ML-DFT (r2SCAN) predicts that Ta5Ti2 [I4/mmm] has a largest intraband plasma frequency of 5.46 eV.
ML-DFT (r2SCAN) gives molybdenum aluminum silicide (Mo5AlSi2) [#140] an imaginary part of the dielectric constant due to interband transitions at 3 eV of 17.4.